compound, symmetry, functional, result
TaNb₆Al₁₇Cu₃Ni₉, No. 147, ML-r2SCAN meta-GGA, ω_p 2.35 eV
Sc₂Al₂Te, No. 166, ML-r2SCAN meta-GGA, ω_p 2.81 eV
Ta37AlB20Te7, I-4m2, "ML-r2SCAN, from the Fermi surface", ⟨ω_p⟩ 2.25 eV
SrBiOsO₆, No. 163, ML-r2SCAN meta-GGA, ω_p 0.86 eV